{"formula": "AgSc7B24O48", "sg": "P1", "case": "(113) surface", "xc": "ML-PBEsol", "ionization energy [eV]": 7.20}